Surrogate-model predictions

ML-estimated r2SCAN+rVV10 gives body-centered cubic K (111)/cubic ZnS (111)A (remark: this method failed a lab check: work of separation) a work of interfacial separation of 0.88 J m-2.